ordered Ta2.5Nb2.5Se4F4 in Cm, monoclinic, 300 K / ML-r2SCAN+rVV10 / tunnelling percent of conductivity 2